Surrogate-model predictions

Within ML-predicted r2SCAN+rVV10, C2/m As2Te3(001) on Pnma MoO3(100) is found to have a W_sep of 0.32 J/m2.
Im-3m W(111) on Fm-3m ScAs(100) was studied in ML-predicted r2SCAN+rVV10, where its W_sep equals 2.64 J/m2.
Pm-3m RbCaF3(110) on Ibam SiSe2(010) was studied in ML-predicted r2SCAN+rVV10, where its W_sep equals 0.26 J/m2.
Within ML-predicted r2SCAN+rVV10, Ag(111) in contact with ZnAl2O4(001) (spinel type) (remark: this method failed a lab check: a work of adhesion's change between two substrates) is found to have a W_sep of 0.72 J/m2.
Within ML-predicted r2SCAN+rVV10, V3Sn(110) with a TiAl3(112) overlayer is found to have a W_sep of 3.99 J/m2.
Within ML-predicted r2SCAN+rVV10, TlBr(110) with a CsAgO(110) overlayer is found to have a W_sep of 0.47 J/m2.
Within ML-predicted r2SCAN+rVV10, As2Te3(100) with a Ru(10-11) overlayer (remark: this method failed a lab check: work of separation) is found to have a W_sep of 2.97 J/m2.
Within ML-predicted r2SCAN+rVV10, RbSmO2(10-11) with a MnSb(10-10) overlayer (remark: this method failed a lab check: work of separation) is found to have a W_sep of 0.72 J/m2.
CaF2(111) with a CrB(111) overlayer was studied in ML-predicted r2SCAN+rVV10 (remark: this method failed a lab check: work of separation), where its W_sep equals 0.54 J/m2.
Li3Sb(100) with an YNiBi(100) overlayer was studied in ML-predicted r2SCAN+rVV10, where its W_sep equals 1.63 J/m2.
TiNiSn(110) with a Zr3Al3C5(0001) overlayer was studied in ML-predicted r2SCAN+rVV10 (remark: this method failed a lab check: work of separation), where its W_sep equals 2.78 J/m2.
Within ML-predicted r2SCAN+rVV10, C2/m Ni3Sn4(001) on Fm-3m Ir2P(100) is found to have a W_sep of 4.24 J/m2.
Within ML-predicted r2SCAN+rVV10, I4/mmm SnF4(001) on P-3m1 MgAl2C2(0001) is found to have a W_sep of 1.23 J/m2.
ZrN(100) with a TaSi2(10-10) overlayer was studied in ML-predicted r2SCAN+rVV10, where its W_sep equals 2.7 J/m2.
Within ML-predicted r2SCAN+rVV10, CuAl(10-1) with a Ti2AlC(0001) overlayer is found to have a W_sep of 3.64 J/m2.
Within ML-predicted r2SCAN+rVV10, GaP(110) with a VRh3(111) overlayer (remark: this method failed a lab check: work of separation) is found to have a W_sep of 2.94 J/m2.
Pnma LaFeO3(100) on Fd-3m Si(100) was studied in ML-predicted r2SCAN+rVV10, where its W_sep equals 2.13 J/m2.
Ca4Bi2O(001) with a Mg3NF3(100) overlayer was studied in ML-predicted r2SCAN+rVV10, where its W_sep equals 0.61 J/m2.
Within ML-predicted r2SCAN+rVV10, Li(110) with an α-W(111) overlayer is found to have a W_sep of 2.5 J/m2.
Within ML-predicted r2SCAN+rVV10, P-3m1 Ta2C(01-11) on Pm-3m Cu3Au(110) is found to have a W_sep of 3.16 J/m2.
Within ML-predicted r2SCAN+rVV10, SrMg2Sb2(0001) with a RbPrSe2(10-11) overlayer is found to have a W_sep of 0.41 J/m2.
Cr3C2(001) with a TmAu(110) overlayer was studied in ML-predicted r2SCAN+rVV10, where its W_sep equals 3.18 J/m2.
Ta(100) with a Ni3Se2(10-11) overlayer was studied in ML-predicted r2SCAN+rVV10, where its W_sep equals 3.43 J/m2.
Within ML-predicted r2SCAN+rVV10, Ba(110) in contact with TaN-terminated TaN(0001) (ε-TaN structure) (remark: this method has passed no lab check, and failed one on pairs that react) is found to have a W_sep of 2.62 J/m2.
RuP2(010) with a monoclinic HfZrO4(10-2) [ferroelectric hafnia (210)] overlayer was studied in ML-predicted r2SCAN+rVV10, where its W_sep equals 1.23 J/m2.
Within ML-predicted r2SCAN+rVV10, SmSF(001) with a SnO(001) overlayer is found to have a W_sep of 0.61 J/m2.
Bi2O2Te(103) with an Au(110) overlayer was studied in ML-predicted r2SCAN+rVV10 (remark: this method failed a lab check: work of separation), where its W_sep equals 1.19 J/m2.
Cu2ZnGeS4(001) with a Re(10-10) overlayer was studied in ML-predicted r2SCAN+rVV10 (remark: this method failed a lab check: work of separation), where its W_sep equals 1.85 J/m2.
Ta3Al2C(110) with an Au(110) overlayer was studied in ML-predicted r2SCAN+rVV10, where its W_sep equals 4.11 J/m2.
P-3m1 Hf2N2S(0001) on R-3m Ba3Nb2O8(0001) was studied in ML-predicted r2SCAN+rVV10, where its W_sep equals 0.45 J/m2.
Within ML-predicted r2SCAN+rVV10, YZn(100) with a PtGe(001) overlayer is found to have a W_sep of 3.29 J/m2.
R-3c Zr3O(10-11) on Im-3m Mo(110) was studied in ML-predicted r2SCAN+rVV10, where its W_sep equals 3.64 J/m2.